ML estimates (not simulated directly)

Crystal; Functional; Interface energy [J/m²]
SiGe(100) with an YH₂ overlayer; ML-r²SCAN; 0.16